Surrogate-model predictions

| Formula | Symmetry | System | Functional | Result |
|---|---|---|---|---|
| θ-Al2O3 | - | As_O-V_O pair [-1] | ML-HSE06 | migration energy 4.27 eV |
| monoclinic HfO2 | P21/c | Fe on Hf's site next to interstitial vanadium (V, which isn't a vacancy) | surrogate HSE | E_bind ((Fe_Hf-vanadium_i)^{+1} formed from Fe_Hf^{-1} + vanadium_i^{+2}, isolated defects minus complex) 1.76 eV |
| monoclinic ZrO2 | P21/c | Sc in place of one Zr atom beside C replacing a Zr atom | estimated HSE06 | pair binding energy at total charge -5 -0.43 eV |